Predictions of a model fitted to DFT:

| Compound | Symmetry | Case | Theory | Remark | Result |
|---|---|---|---|---|---|
| cubic GaN(111)A grown on GaP(100) | - | - | ML-r2SCAN+rVV10 with HSE06 band edges | - | valence band offset (GaN relative to GaP) -1.12 eV |
| Hg2XeF6 | Cmce | F interstitial | ML-HSE06 | further charges may be stable | ε(0/−) − Ev 1.14 eV |
| AgScSnSeTe2 | Cmcm | - | ML-r2SCAN | - | shear modulus μ 22.1 GPa |
| Sb in Ag at 500 K | - | - | ML-r2SCAN | - | intergranular segregation free energy -0.18 eV |
| Ca2Ta2O7(110) grown on ScAlN2(010) [wurtzite (10-10)] | - | - | ML-r2SCAN+rVV10 with HSE06 band edges | - | valence band offset (Ca2Ta2O7 relative to ScAlN2) -0.71 eV |
| zinc carbodiimide | R-3m | Zn hopping between interstitial positions, ion charge: 2, path: the easiest | ML-r2SCAN on a learned potential's paths | - | migration barrier Em 0.38 eV |
| YCr3Te3SI4 | P312 | - | ML-r2SCAN+rVV10 | - | B0 24.5 GPa |
| TiTaMn4 | F-43m | - | ML-r2SCAN | - | ΔHf -0.05 eV/atom |
| HgBr2 bilayer | - | - | ML-r2SCAN+rVV10 | this method failed a lab check | energy per unit area required to separate the layers 0.234 J/m² |
| ScSe/GaAs(001) contact | - | - | ML-r2SCAN with HSE06 band edges | this method failed a lab check | electron barrier height 0.68 eV |
| amorphous Si55Y40Ga5 oxynitride with 23% N | - | - | an ML model of a learned potential | - | density 3.83 g cm⁻³ |
| amorphous Sc0.7Al0.3O0.91N0.39 on 4H-SiC | - | - | ML-r2SCAN with hybrid band edges | a learned potential made the glass; this method failed a lab check | conduction band offset (CBO, barrier for electrons) 0.38 eV |
| Ba2Sr3Ca5Ni5N10(010) surface | Cc | - | ML-r2SCAN | - | ionization potential (IP) 2.70 eV |
| ScIn3 on ZnO(10-10) | - | - | ML-r2SCAN with HSE06 band edges | this method failed a lab check | electron barrier height -0.35 eV |
| SeI2 bilayer | - | - | ML-r2SCAN+rVV10 | this method failed a lab check | energy per unit area required to separate the layers 0.226 J/m² |
| SrCe2Ni3P2N2 | P1 | - | ML-r2SCAN | - | ΔHf -1.16 eV/atom |
| Mo7(PO4)6 | Cmcm | - | ML-r2SCAN+U | - | electron effective mass m* 3.5 m0 |
| a-SiTiOxNy (Si:Ti = 53:47, O:N = 63:37) | - | - | ML-r2SCAN | a learned potential made the glass | εs 13.8 |
| LiAgSc2S4 | Imma | interstitial H | ML-r2SCAN+rVV10 with HSE06 band edges | further charges may be stable | ε(0/−) − Ev 1.58 eV |
| NiGeS3 | C2/m | Cl-for-S substitution, Δμ at the growth limit of lowest defect ΔHf | ML-r2SCAN+rVV10 with HSE06 band edges | further charges may be stable | ΔHf (EF = E_VBM + Eg/2) 1.09 eV |
| Ag4BeGe2S7 | Cc | Ir on Ag's site | ML-r2SCAN with HSE06 band edges | further charges may be stable | ε(+/0) − Ev 0.89 eV |
| Al(111) grown on Te2O5(100), coincidence cell 2 | - | - | ML-r2SCAN+rVV10 | this method failed a lab check | work per unit area to separate the interface into two free surfaces 4.18 J/m² |
| MgZn2Se3 | Cc | Cr-for-Mg substitution | ML-r2SCAN with HSE06 band edges | further charges may be stable | ε(+/0) − Ev 0.87 eV |
| Ni(001) on YAlO3(001) (orthorhombic perovskite structure) | - | - | ML-r2SCAN+rVV10 with HSE06 band edges | - | electron barrier height 3.47 eV |
| CuCd2AlSe4(001) surface | I-42m | - | ML-RPBE | - | RPBE adsorption energy of S 0.80 eV |
| PmBi4Cd | F-43m | - | ML-r2SCAN | - | B0 48.5 GPa |
| Co6Ni6SbAsP4 | Pnc2 | - | ML-r2SCAN | - | B0 198 GPa |
| amorphous SiO2/HfO2 with a mixed-oxide dipole layer (75% Y, 25% Nb) | - | - | ML-r2SCAN | a learned potential made the glass; this method failed a lab check; the HfO2 is largely crystalline | ΔVT -0.284 V |
| a-ZrO2 covered by Mo3Pd | - | - | ML-r2SCAN | a learned potential made the glass; this method failed a lab check | Φm,eff 4.15 eV |
| monolayer GeS on NbSe2 | - | - | ML-r2SCAN+rVV10 with HSE06 band edges | this method failed a lab check | electron barrier height 2.14 eV |
| SrSn0.25Ti0.75O3–SrSn0.5Ti0.5O3 heterointerface, strained to BaTiO3 (001) | - | - | an ML model of a dielectric-dependent hybrid + spin-orbit coupling | this method failed a lab check | conduction band offset (SrSn0.5Ti0.5O3 relative to SrSn0.25Ti0.75O3) 1.10 eV |
| orthorhombic perovskite-structured LaGaO3(120) with a CuZn(110) overlayer | - | - | ML-r2SCAN+rVV10 with HSE06 band edges | - | electron barrier height 2.37 eV |